Calculated results with some random noise added

- monoclinic HfO2 in P21/c, Sn on the Hf site beside a N_O substitution: approximate HSE06 (remark: some electrons of N_O–Sn_Hf(-3) may be the host's own) -1/-3 level, VBM-referenced 4.94 eV
- wurtzite AlN, nearest-neighbor pair of substitutional S on the N sublattice and Ge at an Al site: approximate HSE06 0/-1 charge-state transition energy above the VBM 4.74 eV
- c-BN, Mg-on-B substitution in the first coordination shell of C at a site normally held by B: approximate HSE06 binding energy in the neutral charge state 5.37 eV
- InP, +1 state of Cl atom at an interstitial site, zinc-blende: approximate HSE06 migration barrier (in all three dimensions) 1.1 eV
- zinc-blende GaAs in F-43m, Ga at an As site paired with a Li atom at an interstitial site: approximate HSE06 transition level for 0/-1 relative to the VBM 0.29 eV
- α-Al2O3, Zr substituting for Al and the Mg_Al substitutional defect on neighbouring sites: approximate HSE06 E(0/-1) − E_VBM 6.66 eV
- bixbyite In2O3, Si on In's site next to Ti on In's site: approximate HSE06 binding energy (positive if they attract) (Si_In(+1) + Ti_In(+1) → Si_In–Ti_In(+2)) 0.57 eV
- ZrSiO4 in I41/amd, nearest-neighbor pair of a vacant zirconium site and a V_O vacancy: approximate HSE06 (remark: the host may rearrange around v_Zr(0)) binding energy for all-neutral constituents 6.07 eV
- hexagonal La2O3, Al substituting for La next to a V_O vacancy: approximate HSE06 binding energy (positive if they attract) (Fermi level at the host's own trapped hole's level) -0.36 eV
- β-Ga2O3, Zn in place of one Ga atom next to the Ga vacancy: approximate HSE06 (remark: Zn_Ga–v_Ga(-3) may not be converged; Zn_Ga–v_Ga can rearrange into a lower defect; the host may rearrange around v_Ga(-2); v_Ga can rearrange into a lower defect) binding energy (attraction positive) for Zn_Ga(-1) + v_Ga(-2) → Zn_Ga–v_Ga(-3) -0.93 eV
- beta-Si3N4, germanium in place of one silicon atom next to a P_Si substitution: approximate HSE06 transition level above valence band (+1/-1) 3.82 eV
- HfSiO4 in I41/amd, complex of substitutional La on the Hf site and substitutional Y on the Hf site at nearest-neighbour separation: approximate HSE06 fixed-charge binding energy (q = -2) -0.29 eV
- HfZrO4 in Pc, Ti on Hf's site next to Y on Hf's site, an ordered alloy: approximate HSE06 (remark: the host may rearrange around Ti_Hf–Y_Hf(+1)) location of ε(+1/0) above the valence band edge 1.13 eV
- wurtzite GaN in P63mc, complex of substitutional sulfur on the nitrogen sublattice and substitutional tin on the gallium sublattice: approximate HSE06 (remark: at or just beyond a band edge in HSE06) E(+1/0) − E_VBM 3.27 eV
- bulk 2H-WSe2, nearest-neighbor pair of substitutional phosphorus on the selenium sublattice and a nitrogen atom occupying a selenium site: approximate HSE06 defect-pair binding energy for N_Se(0) + P_Se(0) → N_Se–P_Se(0) 0.39 eV
- cuprite Cu2O, H_i-H_i complex: approximate HSE06 (remark: the host may rearrange around H_i–H_i(-2)) ε(0/-2) referenced to the valence band edge 1.25 eV